These calculated values have been blurred a little, so none is exact.

With exchange and correlation described by approximate HSE06, the 3D migration barrier for the fluorine–vacancy pair moving on the nitrogen sublattice in BN (P6₃/mmc, hexagonal, hexagonal, 3+ charge state) (remark: r2SCAN's barrier changed by -0.39 eV from the smaller supercell to the larger, so it may not be converged in the cell's size; The guest and the vacancy have formal charges of one sign, so they may repel, and be kept together only by the definition; At the highest saddle the closed shell isn't the lowest electronic state) is about 4.5 eV.
The short answer is that the approximate r²SCAN Em in the (0 0 1) plane for K migration by the interstitial mechanism in WSe2 (P63/mmc, bulk 2H, charge +1) (remark: r2SCAN's barrier changed by -0.31 eV from the smaller supercell to the larger, so it may not be converged in the cell's size) is 1.6 eV.
For 1L-MoₓW₁₋ₓTe₂ (x = 0.25)/1L-MoSTe (remark: this method failed a lab check: barrier for holes), we find the approximate r2SCAN+rVV10 with HSE06 band edges hole barrier from the bottom layer into the top layer to be 0.0 eV.
The approximate r²SCAN functional places the ΔG_seg (bulk → GB) for antimony in aluminum at 400 K at -0.61 eV.
Modelling a lithium–tin defect pair (Li_Zn–Sn_Zn) in B4 OZn (remark: a level of Li_Zn(0) may be missing; Li_Zn probably holds its hole too weakly here) with approximate HSE06, one finds that the association energy (isolated defects minus complex) for neutral defects is about 2.5 eV.
The Ec − ε(+1/+3) for C on O's site next to interstitial F in monoclinic HfO2 (P21/c) (remark: C_O–F_i(+3) can rearrange into a lower defect; C_O–F_i(+1) can rearrange into a lower defect; C_O–F_i can rearrange into a lower defect), according to approximate HSE06, is 2.9 eV.
The value we adopt for the approximate HSE06 (VASP, unrelaxed) E_seg relative to the bulk of S_Si at the a-Ti₀.₅₀(Si,Ge)0.50/Si₀.₅Ge₀.₅ contact (wide sample 6, layer 3, site 3, nearest neighbors: 4 Si) is -0.8 eV.
The approximate r²SCAN Em in the (0 0 1) plane for diffusion of interstitial titanium in FOY (R3̄m, rhombohedral, rhombohedral, 2+ charge state, unpaired electrons: 2) (remark: 1 of the search's elastic bands or relaxations gave no result, which could hide a lower path; r2SCAN's barrier changed by +0.44 eV from the smaller supercell to the larger, so it may not be converged in the cell's size; In r2SCAN the search met a form with two or more host atoms on other elements' sites, 3.8 eV under the path's top) is 4.54 eV.
Based on approximate r2SCAN+rVV10 with HSE06 band edges, the electron barrier from the bottom layer into the top layer for ZrS3 on ZrNCl is estimated at about -0.39 eV.
Result for a magnesium–tungsten defect pair (Mg_Hf–W_Hf) in HfO₄Zr (Pc, monoclinic, ordered arrangement of the alloy atoms) (remark: the host may rearrange around Mg_Hf–W_Hf(+2)), approximate HSE06 level, ε(+1/+2) − Ev: 0.96 eV.
